Output of a DFT surrogate for possibly hypothetical materials (not first-principles results).

At the ML-HSE06 + SOC level, the Al0.4375Ga0.5625As0.6875P0.3125/AlAs0.3125P0.5625Sb0.125 interface on Si(001) (remark: this method failed a lab check) shows a hole barrier from the first layer into the second of 0.09 eV. According to ML-HSE06 + SOC, the In0.6875Al0.3125As0.5625Sb0.4375/GaAs0.625Sb0.375 interface on GaAs0.375Sb0.625(001) (remark: this method failed a lab check) has a hole barrier from the first layer into the second of 0.00 eV. According to ML-HSE06 + SOC, the Hg0.5625Cd0.4375Te/Zn0.3125Cd0.6875Se0.125Te0.875 interface on CdTe(001) (remark: this method failed a lab check) has a hole barrier from the first layer into the second of 0.23 eV. At the ML-HSE06 + SOC level, Al0.875Ga0.125As/Si0.3125Ge0.6875 on Si0.03Ge0.97(001) (remark: this method failed a lab check) shows a hole barrier from the first layer into the second of -0.89 eV.